# Approximate values from a learned model for real and hypothetical materials (not first-principles results)

- ThCrCoH$_6$ (Cmcm): ML-r2SCAN meta-GGA predicted band-gap energy 0.00 eV